# Values estimated by a neural network for known or invented materials (not calculations)

compound, symmetry, method, stiffness coefficient c11 [GPa]
Hf4Mg4Sc3Ag5Ru10N4, "P1, No. 1", ML-r2SCAN, 284